Crystal & Symmetry & Functional & Work function φ [eV] \\
\hline
Al₄Fe (001) & Im3̄m, #229 & ML-r²SCAN & 4.1 \\